- lanthana in Ia3̄, lanthanum vacancy (Vac_La) diffusion, ion charge: 3, path: the easiest: ML-HSE06 on a learned potential's paths migration energy barrier 2.11 eV